MgSe (P6<sub>3</sub>mc, #186), Mg vacancy migration, ion charge: 2, path: the easiest by ML-HSE06 on a learned potential's paths -> migration barrier 0.75 eV
Cu3MnTe2S2 (Pmm2) by ML-r2SCAN (remark: without LO-TO splitting) -> highest phonon wavenumber at q = 0 (without LO–TO splitting) 335 cm⁻¹
C<sub>8</sub>HCsN<sub>4</sub>O<sub>2</sub> (P-1, #2), Au on the H site (AuH) by ML-DD-RSH-CAM (remark: further charges may be stable) -> (+/0) defect level above the top of the valence band 1.49 eV
Au<sub>2</sub>La<sub>4</sub>O<sub>9</sub> (P1, #1) by ML-r2SCANh -> ε(0) 15.2
amorphous 78HfO<sub>2</sub>-15.2Ta<sub>2</sub>O<sub>5</sub>-6.7Lu<sub>2</sub>O<sub>3</sub> (mol%) by ML-r2SCAN with HSE06's shift (remark: a learned potential made the glass; this method failed a lab check) -> estimated Tauc gap energy E<sub>T</sub> 4.99 eV
amorphous 63.5SiO<sub>2</sub>-30.7MgO-5.8Sc<sub>2</sub>O<sub>3</sub> (mol%) by ML-r2SCAN (remark: a learned potential made the glass) -> estimated bandgap with tail states 4.35 eV
GaRb<sub>3</sub>S<sub>3</sub> (P2<sub>1</sub>/c, #14), temperature: 300 K by ML-r2SCAN+rVV10 -> lattice thermal conductivity κ<sub>l</sub> in the absence of isotopic disorder 0.42 W/(m K)
AlPd deposited on a-Al<sub>2</sub>O<sub>3</sub>, with 7 interfacial O atoms per nm² by ML-r2SCAN (remark: a learned potential made the glass) -> work of separation W<sub>sep</sub> without relaxation 3.42 J/m^2
K6Tl2Sb3 (C2/c) by ML-r2SCAN+rVV10 -> estimated band gap 0.00 eV
crystalline Co<sub>3</sub>Tc deposited on a-HfO<sub>2</sub> by ML-r2SCAN (remark: a learned potential made the glass) -> work of separation W<sub>sep</sub> without relaxation 1.98 J/m^2
a-Si<sub>0.79</sub>Sr<sub>0.17</sub>La<sub>0.04</sub>O<sub>1.021</sub>N<sub>0.526</sub> by ML-r2SCAN (remark: a learned potential made the glass) -> E<sub>form</sub> -2.33 eV atom⁻¹
Sr5ZnS6 (C2/m), (10-1) surface, from the bulk band edges by ML-r2SCAN -> ionization potential 4.79 eV